{"formula": "CuSiN2", "sg": "I-42d", "case": "substitutional cobalt impurity at the copper site", "xc": "ML-HSE06", "remark": "further charges may be stable", "transition level above valence band (+1/0) [eV]": 1.28}
{"formula": "MgZnO2", "sg": "R-3m", "case": "substitutional technetium impurity at the magnesium site", "xc": "ML-r2SCAN with HSE06 band edges", "remark": "further charges may be stable", "transition level above valence band (+1/0) [eV]": 3.68}
{"formula": "La2ScTiS6", "sg": "P21/c", "case": "titanium vacancy defect", "xc": "ML-DD-RSH-CAM", "remark": "further charges may be stable", "transition level above valence band (+1/0) [eV]": 0.61}
{"formula": "GaHf2TaO8", "sg": "Ibam", "case": "oxygen vacancy defect", "xc": "ML-HSE06", "remark": "further charges may be stable", "transition level above valence band (+1/0) [eV]": 3.83}
{"formula": "BaAl2O(BO3)2", "sg": "R32", "case": "substitutional lanthanum impurity at the barium site", "xc": "ML-HSE06", "remark": "further charges may be stable", "transition level above valence band (+1/0) [eV]": 5.71}
{"formula": "ScB13C", "sg": "Ima2", "case": "substitutional zirconium impurity at the scandium site", "xc": "ML-r2SCAN with HSE06 band edges", "remark": "further charges may be stable", "transition level above valence band (+1/0) [eV]": 1.82}
{"formula": "BaSr2O3", "sg": "Immm", "case": "substitutional lanthanum impurity at the barium site", "xc": "ML-r2SCAN with HSE06 band edges", "remark": "further charges may be stable", "transition level above valence band (+1/0) [eV]": 3.93}
{"formula": "Li11Mg2Ga5Al6O24", "sg": "C2/m", "case": "substitutional yttrium impurity at the gallium site", "xc": "ML-r2SCAN with HSE06 band edges", "remark": "further charges may be stable", "transition level above valence band (+1/0) [eV]": 0.91}
{"formula": "rubidium tantalate", "sg": "C2/m", "case": "substitutional tungsten impurity at the tantalum site", "xc": "ML-r2SCAN with HSE06 band edges", "remark": "further charges may be stable", "transition level above valence band (+1/0) [eV]": 3.77}
{"formula": "CaSiN2", "sg": "Pbca", "case": "C on N's site", "xc": "ML-r2SCAN with HSE06 band edges", "remark": "further charges may be stable", "transition level above valence band (+1/0) [eV]": 0.99}
{"formula": "aluminum antimonide", "sg": "P63mc", "case": "aluminum interstitial", "xc": "ML-HSE06", "remark": "further charges may be stable", "transition level above valence band (+1/0) [eV]": 1.57}
{"formula": "HgZnS2", "sg": "Pmn21", "case": "sulfur-on-mercury antisite", "xc": "ML-HSE06", "remark": "further charges may be stable", "transition level above valence band (+1/0) [eV]": 0.46}